ML-HSE06 + spin-orbit coupling predicts that In0.25Ga0.75N/Al0.3125Ga0.6875N on Al0.625Ga0.375N(0001) has a predicted energy gap of Al0.3125Ga0.6875N of 3.91 eV.
ML-HSE06 + spin-orbit coupling predicts that In0.6875Al0.25Ga0.0625As/In0.375Al0.625As0.6875P0.3125 on GaAs(001) has a predicted energy gap of In0.375Al0.625As0.6875P0.3125 of 1.85 eV.
ML-HSE06 + spin-orbit coupling gives the interface of AlAs with In0.1875Al0.6875Ga0.125As on InAs0.0625P0.9375(110) a predicted energy gap of In0.1875Al0.6875Ga0.125As of 1.54 eV.
ML-HSE06 + spin-orbit coupling gives the interface of ZnS0.25Se0.75 with AlAs0.9375P0.0625 on GaSb(001) a predicted energy gap of AlAs0.9375P0.0625 of 1.15 eV.